Estimates, from a fitted model

compound | ML-estimated average volume per atom [Å³]
SiPd3Rh: 13.98
N8H8Ba2O4S: 11.36
O3Cl4: 21.2
VH5C19Cl15: 17.06
Gd2GeRu2: 20.1
P2H15Te3N3O8: 11.46
AgPCO5: 12.02
Rb2NbBr6: 33.0
K2AsH5O6: 12.05
RbMgVF6: 14.18
LiZn3GaS5: 19.75
Ni9Se8: 15.71
Ca2BAs2Br: 25.4
Ca2Cd2As3: 24.2
GaC26S14Cl4F12: 16.56
CaTb2O4: 14.15